Surrogate-model predictions:

With ML-r2SCAN+SOC, we obtain for CoGeLiZr (space group Pmmm, orthorhombic) a valence spin splitting of 0.00 meV.
With ML-r2SCAN+SOC, we obtain for Cs3NbSe4 (space group I-43m, cubic) a valence spin splitting of 0.02 meV.
With ML-r2SCAN+SOC, we obtain for Rb4H2FCl (space group P2/m) a valence spin splitting of 0.00 meV.
Calculations on Ti2H6NO4RbS2 (space group P21/c) with ML-r2SCAN+SOC yield a valence spin splitting of 0.00 meV.
With ML-r2SCAN+SOC, we obtain for RaBa3F8 (space group Pm-3m) a valence spin splitting of 0.00 meV.
With ML-r2SCAN+SOC, we obtain for F5Fr4K (space group I4/m, tetragonal) a valence spin splitting of 0.00 meV.
Calculations on Al3Li4Na2Nb3O15 (space group Ima2, orthorhombic) with ML-r2SCAN+SOC yield a valence spin splitting of 0.03 meV.
Calculations on Sr4Ti2O7F2 (space group P21/c) with ML-r2SCAN+SOC yield a valence spin splitting of 0.00 meV.